Si/SiGe (Ge fraction 0.25) heterojunction, coherently strained to (110)-oriented GaAs; ML-HSE06+SOC (remark: this method failed a lab check); valence-band offset (Si minus Si0.75Ge0.25) -0.13 eV